Compound  Symmetry  System  Functional  Remark  Transition level above valence band (+1/0) [eV]
Na₃Y₄Zr₃Cu₃Se₁₅  No. 1  Se-on-Na antisite  ML-HSE06  further charges may be stable  0.64
cadmium sulfide  No. 186  substitutional vanadium on the Cd site  ML-HSE06  further charges may be stable  1.73
scheelite-type calcium selenate  -  O self-interstitial  ML-r2SCAN with HSE06 band edges  further charges may be stable  1.83
GeSiN2  Pna21  interstitial Si  ML-r2SCAN with HSE06 band edges  further charges may be stable  1.89
CaY₂F₈  No. 12  vacancy on the F sublattice  ML-DD-RSH-CAM  further charges may be stable  8.97
lanthanum yttrium oxide  No. 62  substitutional Cl on the O site  ML-r2SCAN with HSE06 band edges  further charges may be stable  5.21
Mg3CdS4  Pmn21  S on Mg's site  ML-r2SCAN+rVV10 with HSE06 band edges  further charges may be stable  1.09
NbS₂Cl₂  No. 2  vacancy on the Cl sublattice  ML-HSE06  further charges may be stable  1.01